Estimates for ideal, clean interfaces

ML-predicted r²SCAN+rVV10 gives the cubic Ir3Ge7(100)/cubic TiIr3(100) interface a work per unit area to separate the interface into two free surfaces of 4.15 J m⁻².

ML-predicted r²SCAN+rVV10 gives the cubic TmIn3(100)/rhombohedral TlSbTe2(10-14) interface (remark: this method failed a lab check: work of separation) a work per unit area to separate the interface into two free surfaces of 1.34 J m⁻².